Estimates from a network trained on simulations for known or invented materials.

formula  space group  theory  zero-point energy [meV atom⁻¹]
NaV3Ni2O8  Imma  ML-r2SCAN+U  68.0
CaZn₂BaSe₄  No. 82  ML-r2SCAN+rVV10  24.6